Rough figures, taken from calculations and perturbed at random

crystal; system; method; remark; transition level above valence band (+1/0) [eV]
m-HfO2; 1NN complex of Sn substituting for Hf with one Mg atom in place of a host Hf atom; approximate HSE06; "the host may rearrange around Mg_Hf–Sn_Hf(+1); a lower state of Mg_Hf–Sn_Hf(+1) may be missing"; 0.12